zinc iridium fluoride (ZnIrF6) in No. 148, at 300 K; ML-r2SCAN+U; tunnelling percent of conductivity: 6.4
magnesium molybdenum oxide (MgMoO4) in No. 2, at 300 K; ML-r2SCAN; tunnelling percent of conductivity: 27.8
cadmium indium telluride (CdIn2Te4) in No. 125, at 300 K; ML-r2SCAN+rVV10; tunnelling percent of conductivity: 2.7
Ba4 Be1 Mg3 Pt2 S6 in No. 164, at 300 K; ML-r2SCAN+rVV10; tunnelling percent of conductivity: 6.2
vanadium manganese oxide (VMn2O4) in No. 141, at 300 K; ML-r2SCAN+U; tunnelling percent of conductivity: 4.7
barium calcium selenide (BaCa4Se5) in No. 12, at 300 K; ML-r2SCAN+rVV10; tunnelling percent of conductivity: 4.3
HfZrMoRuO8 in P-1, at 300 K; ML-r2SCAN; tunnelling percent of conductivity: 3.8
Ga1 O6 Sc1 Te1 in No. 163, at 300 K; ML-r2SCAN; tunnelling percent of conductivity: 3.7
zinc gallium chromium oxide (ZnGaCrO4) in No. 74, at 300 K; ML-r2SCAN+U; tunnelling percent of conductivity: 1.3
gallium scandium nitride (GaScN2) in No. 33, at 300 K; ML-r2SCAN; tunnelling percent of conductivity: 0.4
calcium iron nitride (Ca2FeN2) in No. 139, at 300 K; ML-r2SCAN; tunnelling percent of conductivity: 1.5
strontium magnesium nickel fluoride (Sr6MgNi2F18) in No. 47, at 300 K; ML-r2SCAN; tunnelling percent of conductivity: 30.8
barium magnesium nitride (Ba2MgN2) in No. 194, at 300 K; ML-r2SCAN; tunnelling percent of conductivity: 9.7
CaMgCr(PO4)2 in P-1, at 300 K; ML-r2SCAN+U; tunnelling percent of conductivity: 23.2
Mo4 O16 P2 Sn1 in No. 121, at 300 K; ML-r2SCAN+U; tunnelling percent of conductivity: 22.5
NaTmO2 in R32, at 300 K; ML-r2SCAN; tunnelling percent of conductivity: 2.8
InAsS4 in I-4, at 300 K; ML-r2SCAN+rVV10; tunnelling percent of conductivity: 2.1
calcium platinum fluoride (CaPtF6) in No. 163, at 300 K; ML-r2SCAN+U; tunnelling percent of conductivity: 18.6
S2 Se1 Y2 in No. 164, at 300 K; ML-r2SCAN+rVV10; tunnelling percent of conductivity: 2.8
Ge1 O18 Sr6 Ti5 in No. 156, at 300 K; ML-r2SCAN; tunnelling percent of conductivity: 34.0
magnesium zirconium fluoride (Mg2ZrF8) in No. 139, at 300 K; ML-r2SCAN; tunnelling percent of conductivity: 15.6
Ga2 In1 Li1 S7 Th1 in No. 15, at 300 K; ML-r2SCAN; tunnelling percent of conductivity: 18.2
ilmenite-type CoTiO3, at 300 K; ML-r2SCAN+U; tunnelling percent of conductivity: 4.7
Al4 B2 Cd1 O10 in No. 14, at 300 K; ML-r2SCAN+U; tunnelling percent of conductivity: 12.1